{"formula": "melt-quenched amorphous Sc₀.₅₈Si₀.₂₅Sn₀.₁₇O₁.₇₁", "xc": "ML-r2SCAN with HSE06's shift", "remark": "a learned potential made the glass; this method failed a lab check", "predicted Tauc gap [eV]": 4.95}